Values estimated by a neural network for known or invented materials (not first-principles results):

- Ga0.75In0.25N–Ga0.875In0.125N heterointerface on a (0001) In0.125Al0.875N substrate: ML-HSE06 with spin–orbit coupling (remark: this method failed a lab check) electron barrier from the first layer into the second 0.33 eV